Properties predicted by machine learning for known or invented materials:

At the ML-DFT-r2SCAN level, Hf<sub>2</sub>ZrAl<sub>2</sub>Zn<sub>2</sub>Sb<sub>4</sub> [Pm, #6] shows a compression modulus of 92 GPa.

According to ML-DFT-r2SCAN, Y8NTe4S3 [R-3m] has a plasma frequency ω<sub>p</sub> of 2.3 eV.